crystal	functional	remark	Schottky barrier Φn [eV]
CaPb₃ contact on diamond(001)	ML-r2SCAN with HSE06 band edges	this method failed a lab check	4.4
YRh on Si(110)	ML-r2SCAN with HSE06 band edges	this method failed a lab check	0.4
V3Rh on SiGe(110)	ML-r2SCAN with HSE06 band edges	this method failed a lab check	0.7
HfH2 on AlN(10-10)	ML-r2SCAN with HSE06 band edges	this method failed a lab check	2.3
AuIn₂ contact on Si(001)	ML-r2SCAN with HSE06 band edges	this method failed a lab check	0.7
Ag₃In contact on Si(110), with interfacial Sn	ML-r2SCAN with HSE06 band edges	this method failed a lab check	0.6
VSb₂ contact on Ge(111)	ML-r2SCAN with HSE06 band edges	this method failed a lab check	0.7
Y₂Au contact on 6H-SiC(0001)	ML-r2SCAN with HSE06 band edges	this method failed a lab check	1.0
Ti₂AlN contact on β-Ga₂O₃(100)	ML-r2SCAN with HSE06 band edges	this method failed a lab check	-0.1
ZrGe contact on ZnO(10-10)	ML-r2SCAN with HSE06 band edges	this method failed a lab check	-0.2
Bi contact on GaN(000-1)	ML-r2SCAN with HSE06 band edges	this method failed a lab check	1.6
MoIr contact on InGaAs₂(110)	ML-r2SCAN with HSE06 band edges	this method failed a lab check	-0.2